Machine-learning estimates, not calculations

[ML-predicted r2SCAN+rVV10] Fm-3m TiN(100)/F-43m CuI(100) interface (remark: this method failed a lab check: work of separation): work of separation = 0.75 J/m²
[ML-predicted r2SCAN+rVV10] Cmcm NiB(111)/Fm-3m ScS(100) interface: work of separation = 1.84 J/m²